According to ML-r²SCAN+rVV10, a monoclinic Au1 Cl4 Cs1(100) slab in C2/c, monoclinic (from the bulk band edges) has an ionization energy of 6.83 eV.